formula & space group & functional & estimated least direct gap [eV] \\
\hline
Na2Y3Si2BiSe6O5 & P-1 & ML-r2SCAN+rVV10 & 2.49 \\
C$_{14}$H$_{18}$CoI$_{12}$O$_{8}$ & P-1 & ML-r2SCAN+rVV10 & 1.34 \\